Estimated by a model fitted to DFT

aluminum arsenide (AlAs), P(As)–Te(As) pair; ML-HSE06; binding energy (positive if they attract) (P_As(0) + Te_As(+1) → P_As–Te_As(+1)) 0.04 eV
wurtzite GaN (P63mc), Hf on Ga's site next to Mo on Ga's site; estimated HSE06 (remark: shallow levels aren't counted); transition level above valence band (+1/0) 3.11 eV